# Properties predicted by machine learning for real and hypothetical materials (not calculations)

cubic Ca6In2SeCu in Fm-3m, No. 225 / ML-r²SCAN / magnitude of the spin polarization at the Fermi level 15.3 %